{"compound": "magnesium orthosilicate (Mg₂SiO₄)", "space_group": "Cmc2₁", "system": "substitutional C impurity at the O site", "method": "ML-HSE06 hybrid DFT", "remark": "further charges may be stable", "transition level above valence band (0/-1) [eV]": 2.95}